{"compound": "GaAs channel with an a-Pr0.8Ta0.2O1.7 dielectric", "method": "ML-r2SCAN with hybrid band edges", "remark": "a learned potential made the glass; this method failed a lab check; 4f levels left out", "electron barrier [eV]": 1.97}
{"compound": "4H-SiC channel with an a-Al0.8La0.2O1.5 dielectric", "method": "ML-r2SCAN with hybrid band edges", "remark": "a learned potential made the glass; this method failed a lab check", "electron barrier [eV]": 1.08}
{"compound": "4H-SiC channel with an a-NYO4 dielectric", "method": "ML-r2SCAN with hybrid band edges", "remark": "a learned potential made the glass; this method failed a lab check", "electron barrier [eV]": 0.60}
{"compound": "4H-SiC channel with an a-AlO1.09N0.27 dielectric", "method": "ML-r2SCAN with hybrid band edges", "remark": "a learned potential made the glass; this method failed a lab check", "electron barrier [eV]": 0.67}
{"compound": "amorphous La0.8Al0.2O1.29N0.14 on Si", "method": "ML-r2SCAN with hybrid band edges", "remark": "a learned potential made the glass; this method failed a lab check", "electron barrier [eV]": 1.59}
{"compound": "Ga2AsSb channel with an a-Si0.6Pr0.4O1.8 dielectric", "method": "ML-r2SCAN with hybrid band edges", "remark": "a learned potential made the glass; this method failed a lab check; 4f levels left out", "electron barrier [eV]": 3.27}
{"compound": "amorphous Ca2Er2O5 on monolayer MoS2", "method": "ML-r2SCAN with hybrid band edges", "remark": "a learned potential made the glass; this method failed a lab check; 4f levels left out", "electron barrier [eV]": 3.31}
{"compound": "amorphous Nb1O1.82N0.45 on Si", "method": "ML-r2SCAN with hybrid band edges", "remark": "a learned potential made the glass; this method failed a lab check", "electron barrier [eV]": -0.08}
{"compound": "4H-SiC channel with an a-Lu0.7In0.3O0.91N0.39 dielectric", "method": "ML-r2SCAN with hybrid band edges", "remark": "a learned potential made the glass; this method failed a lab check", "electron barrier [eV]": -1.18}
{"compound": "amorphous Hf2Pr2O7 on InP", "method": "ML-r2SCAN with hybrid band edges", "remark": "a learned potential made the glass; this method failed a lab check; 4f levels left out", "electron barrier [eV]": 2.58}
{"compound": "ML WSe2 channel with an a-Zr0.8Mg0.2O1.8 dielectric", "method": "ML-r2SCAN with hybrid band edges", "remark": "a learned potential made the glass; this method failed a lab check", "electron barrier [eV]": 1.50}
{"compound": "amorphous Si0.7Nd0.3O1.85 on InP", "method": "ML-r2SCAN with hybrid band edges", "remark": "a learned potential made the glass; this method failed a lab check; 4f levels left out", "electron barrier [eV]": 3.64}
{"compound": "3C-SiC channel with an a-AlO1.09N0.27 dielectric", "method": "ML-r2SCAN with hybrid band edges", "remark": "a learned potential made the glass; this method failed a lab check", "electron barrier [eV]": 2.20}
{"compound": "amorphous Al2Mg2O5 on monolayer WS2", "method": "ML-r2SCAN with hybrid band edges", "remark": "a learned potential made the glass; this method failed a lab check", "electron barrier [eV]": 2.49}
{"compound": "amorphous Ga0.7Ta0.3O1.8 on SiGe3", "method": "ML-r2SCAN with hybrid band edges", "remark": "a learned potential made the glass; this method failed a lab check", "electron barrier [eV]": 1.03}
{"compound": "InGaP2 channel with an a-HfSiO3 dielectric", "method": "ML-r2SCAN with hybrid band edges", "remark": "a learned potential made the glass; this method failed a lab check", "electron barrier [eV]": 2.71}
{"compound": "amorphous N2Zr2O9 on 4H-SiC", "method": "ML-r2SCAN with hybrid band edges", "remark": "a learned potential made the glass; this method failed a lab check", "electron barrier [eV]": 0.64}
{"compound": "amorphous Sr0.8P0.2O1.8V0.2 on monolayer MoS2", "method": "ML-r2SCAN with hybrid band edges", "remark": "a learned potential made the glass; this method failed a lab check", "electron barrier [eV]": 3.27}
{"compound": "ML WSe2 channel with an a-In0.8Ga0.2O1.5 dielectric", "method": "ML-r2SCAN with hybrid band edges", "remark": "a learned potential made the glass; this method failed a lab check", "electron barrier [eV]": -1.52}
{"compound": "amorphous Ga0.9Sc0.1O0.91N0.39 on GaAs", "method": "ML-r2SCAN with hybrid band edges", "remark": "a learned potential made the glass; this method failed a lab check", "electron barrier [eV]": -0.02}
{"compound": "Si channel with an a-B0.9Sr0.1O1.45 dielectric", "method": "ML-r2SCAN with hybrid band edges", "remark": "a learned potential made the glass; this method failed a lab check", "electron barrier [eV]": 3.06}
{"compound": "4H-SiC channel with an a-GaTmO3 dielectric", "method": "ML-r2SCAN with hybrid band edges", "remark": "a learned potential made the glass; this method failed a lab check; 4f levels left out", "electron barrier [eV]": -0.28}
{"compound": "GaN channel with an a-B0.6Mg0.4O1.3 dielectric", "method": "ML-r2SCAN with hybrid band edges", "remark": "a learned potential made the glass; this method failed a lab check", "electron barrier [eV]": 3.48}
{"compound": "amorphous YSmO3 on GaAs", "method": "ML-r2SCAN with hybrid band edges", "remark": "a learned potential made the glass; this method failed a lab check; 4f levels left out", "electron barrier [eV]": 1.69}